ML estimates for known or invented materials.

Formula & Space group & Case & Theory & Result \\
\hline
KTlZn2(BO3)2 & P-1 & at 300 K & ML-r2SCAN & lattice thermal conductivity κ_pure of isotopically pure material 0.78 W/(m·K) \\
K2WO3S & No. 12 & temperature: 300 & ML-r2SCAN & r2SCAN-BTE orientationally averaged lattice thermal conductivity at room temperature in the isotopically pure limit 0.69 W/(m·K) \\
Mg2SeO & P3m1 & at 300 K & ML-r2SCAN & lattice thermal conductivity κ_pure of isotopically pure material 17.4 W/(m·K) \\
Li2MgSnCl6 & No. 146 & absolute temperature 300 K & ML-r2SCAN & lattice thermal conductivity κ_pure of isotopically pure material 0.88 W/(m·K) \\